In0.375Ga0.625As0.875Sb0.125/Cd0.5625Mg0.4375S0.9375Te0.0625 heterojunction (substrate: InP(001)) by ML-HSE06 with spin–orbit coupling (remark: this method failed a lab check) -> hole barrier from the first layer into the second 1.49 eV
Ba0.5Ca0.5Hf0.25Sn0.75O3/LaxBi1−xLuO3 (x = 0.5) heterojunction (substrate: CaTiO3(001)) by an ML model of a dielectric-dependent hybrid with spin–orbit coupling (remark: this method failed a lab check) -> hole barrier from the first layer into the second -2.00 eV